According to ML-r²SCAN, CoScTe [Cmcm, #63] has a predicted band gap of 0.00 eV.